According to ML-HSE06, the (111) surface of In4SnO8 (C2/m) (from the bulk band edges) has an ionization energy of 8.00 eV.
According to ML-r2SCAN+rVV10, Fm-3m LiCl(100) on Fm-3m Cs2TeCl6(111) (remark: this method failed a lab check) has a work of separation of 0.22 J/m².
At the ML-HSE06 level, triclinic Pt2SrBaF12 (No. 1) shows an electronic permittivity of 2.46.
According to ML-r2SCAN+D4, the tetragonal Sb2Se(001) surface (No. 129) has a surface energy of 0.18 J/m2.
At the ML-r2SCAN level, the hexagonal Fe3Mn4(0001) surface (No. 191) shows a surface energy of 2.03 J/m2.
At the ML-HSE06 on a learned potential's paths level, S_i diffusion in trigonal Al2CS (No. 164) (path: the easiest) shows a migration barrier of 0.89 eV.
According to ML-r2SCAN, the tetragonal Ti9Si3NiB(001) surface (No. 115) has a surface energy of 2.20 J/m2.
According to ML-r2SCAN with HSE06 band edges, an Al-site vacancy in trigonal Al2MgC2 (No. 164) (in the growth that favours it most) (remark: further charges may be stable) has a formation energy with Fermi level in mid gap of 3.14 eV.
At the ML-r2SCAN level, the tetragonal Zn3CdS4(102) surface (No. 121) shows a surface energy of 0.50 J/m2.
At the ML-r2SCAN+rVV10 level, Ba2(C2HO4)2(C2O4)·2H2O (P21/c) shows a hole mass of 9.3 m_e.
According to ML-r2SCAN+rVV10, orthorhombic La6CaSb2As4 (No. 65) has a bulk modulus of 63 GPa.
According to ML-r2SCAN with hybrid band edges, the a-YO0.91N0.39–Si interface (remark: a learned potential made the glass; this method failed a lab check) has an electron barrier of 0.98 eV.
According to ML-r2SCAN, the tetragonal NiPd2Zn(112) surface (No. 123) has an adsorption energy of H by r2SCAN of -0.57 eV.
At the ML-r2SCAN+rVV10 level, amorphous Zr68W32 oxide (remark: a learned potential made the glass) shows a formation energy of -3.11 eV/atom.
According to ML-r2SCAN, rhombohedral Au2NiLa (No. 146) has a predicted band gap of 0.00 eV.
At the ML-r2SCAN+rVV10 level, a neutral Ni vacancy in NiGeS3 (P4/nnc) (Ni-rich) shows a formation energy of 2.36 eV.
According to ML-r2SCAN, hexagonal CdScTh4La2 (No. 191) has a bulk modulus of 46.7 GPa.
According to ML-r2SCAN+rVV10, triclinic C11H9FN2O4 (No. 2) has a hole mass of 9.6 m_e.
According to ML-HSE06 with spin–orbit coupling, InP1−xSbx (x = 0.0625)/InP, pseudomorphic on InP(001) (remark: this method failed a lab check) has an electron barrier from the first layer into the second of 0.06 eV.
At the ML-r2SCAN, from the Fermi surface level, La2Ir7 (R-3m) shows a mean plasma frequency of 2.82 eV.
According to ML-r2SCAN, trigonal SrBaB4C4 (No. 162) (remark: without LO-TO splitting) has a highest zone-center phonon frequency of 1188 cm-1.
According to ML-r2SCAN on a learned potential's paths, migration of the N vacancy in hexagonal Nb5C3N3 (No. 193) (path: the easiest) has a migration barrier of 3.28 eV.
At the ML-r2SCAN+rVV10 level, MgCdSeS (R3m) shows a mean electron effective mass of 0.196 m_e.
At the ML-r2SCAN+rVV10 level, two-layer AgAs (remark: this method failed a lab check) shows a work of separation of 0.418 J/m².
At the ML-r2SCAN level, Sr5ZnNb36O96 (Pm) shows a mean electron effective mass of 1.17 m_e.
At the ML-r2SCAN level, the monoclinic AlGaCu2Se4(11-3) surface (No. 7) shows a surface energy of 0.43 J/m2.
At the ML-r2SCAN level, Rh with Ti in solid solution (750 K) shows a free energy of segregation to grain boundaries of -0.15 eV.
According to ML-r2SCAN+rVV10, tetragonal MnPb2Cl6 (No. 113) has a bulk modulus of 32.7 GPa.
At the ML-r2SCAN with hybrid band edges level, the a-Hf0.8Si0.2O1.22N0.52–Ge interface (remark: a learned potential made the glass; this method failed a lab check) shows an electron barrier of 2.22 eV.
According to ML-r2SCAN, a dilute V solute in Zn (I41/amd) has a heat of solution from its element of 0.33 eV.
According to ML-r2SCAN, Al with Ta in solid solution (550 K) has a free energy of segregation to grain boundaries of -0.32 eV.
According to ML-r2SCAN, CaZnGe2N4 (I-4) has a bulk modulus of 151 GPa.